Properties predicted by machine learning (not calculations):

According to ML-r2SCAN, K3Cu3Sb2 [C2/m] has an estimated VBM–CBM gap of 1.2 eV.

At the ML-r2SCAN level, TaCr2Ga3Fe8Ru4 [P4/mmm] shows an estimated VBM–CBM gap of 0.0 eV.

According to ML-r2SCAN, Cu4MnSc [F-43m, no. 216] has an estimated VBM–CBM gap of 0.0 eV.

According to ML-r2SCAN+rVV10, GaInAg2O4 [P-3m1, no. 164] has an estimated VBM–CBM gap of 0.8 eV.

According to ML-r2SCAN, YSr3S4 [C2/m, no. 12] has an estimated VBM–CBM gap of 0.0 eV.

At the ML-r2SCAN level, MnNi4Al2Si [R-3m] shows an estimated VBM–CBM gap of 0.0 eV.

According to ML-r2SCAN, RhLaGeN [P4/nmm, no. 129] has an estimated VBM–CBM gap of 0.0 eV.

At the ML-r2SCAN+U+rVV10 level, CaV2F12 [P21] shows an estimated VBM–CBM gap of 3.4 eV.